Surrogate-model predictions

An arsenic substitutional neighboring an interstitial vanadium atom in diamond (C) was studied in ML-predicted HSE, where its binding energy (positive if they attract) (As_C(+1) + vanadium_i(-1) → As_C–vanadium_i(0)) equals 3.02 eV.
Within ML-estimated HSE06, Mg on B's site next to Re on B's site in BN (F-43m) (remark: shallow levels aren't counted) is found to have a ε(-1/-2) − E_V of 5.67 eV.
Within ML-estimated HSE06, an extra, interstitial H atom beside a Cl_i interstitial in β-Ga2O3 (remark: shallow levels aren't counted) is found to have a ε(+1/0) referenced to the valence band edge of 2.94 eV.
Within ML-estimated r2SCAN, the interstitial Al atom in charge state +1 in ZnTe (zinc-blende) is found to have a migration energy of 0.97 eV.
Within ML-estimated HSE06, the nearest-neighbour pair of the F_O substitutional defect and an interstitial N atom in HfZrO4 (Pc) (an ordered alloy) is found to have a Fermi-level-dependent binding energy at the conduction band's bottom of 0.95 eV.
Within ML-HSE06, Be on Si's site next to interstitial Cu in quartz (SiO2) (P3221) is found to have an energy lowering upon pairing, Be_Si(-1) + Cu_i(+1) → Be_Si–Cu_i(0) of 2.97 eV.
Within ML-estimated r2SCAN, the -6 state of Zr-site Ca with an adjacent Zr vacancy in tetragonal ZrO2 is found to have an energy barrier for diffusion (excluding formation) of 2.89 eV.
Within ML-HSE06, Ca in place of one Hf atom next to a Ni interstitial in monoclinic HfO2 (remark: shallow levels aren't counted) is found to have a CBM-referenced depth of ε(+2/+1) of 5.43 eV.
A single Te atom replacing Ge paired with W occupying one Ge site at nearest-neighbour distance in diamond-cubic Ge was studied in surrogate HSE06, where its neutral complex dissociation energy equals 0.88 eV.
Within ML-predicted HSE06, P on Si's site next to interstitial Si in diamond cubic Si (Fd-3m) (remark: shallow levels aren't counted) is found to have a location of ε(+3/+1) above the valence band edge of 0.03 eV.
Within estimated HSE06, a complex of hafnium substituting for aluminum and indium in place of one aluminum atom in α-Al2O3 (remark: shallow levels aren't counted) is found to have a thermodynamic -1/-3 level above the valence band of 7.96 eV.
I on Ge's site next to interstitial Li in zinc-blende SiGe (F-43m) (an ordered alloy) was studied in surrogate HSE06, where its binding energy (Fermi level at the valence band's top) equals -0.9 eV.
Within ML-predicted HSE06, the Al_Si substitutional defect directly beside O substituting for N in β-Si3N4 is found to have a binding energy of the 0 complex of 1.3 eV.
Within ML-predicted r2SCAN, N on interstitial sites, q = +5 in SrTiO3 (tetragonal) is found to have an energy barrier for diffusion (excluding formation) of 1.52 eV.
Within surrogate HSE06, the Y_Sc substitutional defect with Y on the Sc sublattice as its nearest neighbour in cubic Sc2O3 is found to have a defect-pair binding energy for Y_Sc(0) + Y_Sc(0) → Y_Sc–Y_Sc(0) of 0.05 eV.
Within ML-r2SCAN, Ti on the Zn site paired with a Zn vacancy in charge state 0 in ZnS (zinc-blende) is found to have a long-range migration barrier of 1.52 eV.